Learned estimates of DFT results for real and hypothetical materials:

crystal; space group; functional; average electron effective mass [mₑ]
K2TmMoO4(AsO4); Ibca; ML-DFT-r2SCAN; 4
Ba3SrTc2O6; P-3m1; ML-DFT-r2SCAN; 1.7
ZnSO4; F-43m, No. 216; ML-DFT-r2SCAN; 0.6
BiGaInO4; P4_2/m, No. 84; ML-r2SCAN+rVV10; 0.8
Y18MnMo5O36; P-1; ML-DFT-r2SCAN; 8
ZnSbSe2I; P21/m; ML-r2SCAN+rVV10; 0.4
C11H11ClN2O3; P-1, No. 2; ML-r2SCAN+rVV10; 7
Li2C3O2; C2/c, No. 15; ML-DFT-r2SCAN; 2.6
RbPdF5; Imma, No. 74; ML-DFT-r2SCAN; 1.8
Sr(OH)Br; Pnma, No. 62; ML-r2SCAN, without spin-orbit coupling, over all directions; 0.4
K2YF5; Pnma, No. 62; ML-DFT-r2SCAN; 0.6
K2EuSi2NiO7; P2_1, No. 4; ML-r2SCAN+U; 4
ZnBeTe2; Fmmm; ML-DFT-r2SCAN; 0.4
ThS(Se2S5)(SeS3); Cc; ML-r2SCAN+rVV10; 3
Cs2SeBr2Cl4; P1, No. 1; ML-r2SCAN+rVV10; 0.8
Sr2LuRuO6; P2_1/c, No. 14; ML-DFT-r2SCAN; 0.9
MgInAsS; R3m, No. 160; ML-r2SCAN+rVV10; 0.13
NaSiTe3; Cc, No. 9; ML-r2SCAN+rVV10; 0.7
C5H8N2O3; P21; ML-r2SCAN+rVV10; 6
Cd3GeO5; P4/ncc; ML-DFT-r2SCAN; 0.22
C4H10ClNS; P-1, No. 2; ML-r2SCAN+rVV10; 3
C2H8B2F6LiSeO; Cmcm, No. 63; ML-r2SCAN+rVV10; 3
Na2SrUF8; I-4m2, No. 119; ML-r2SCAN+U; 31
Tl2ThBr6; P21/c; ML-r2SCAN+rVV10; 8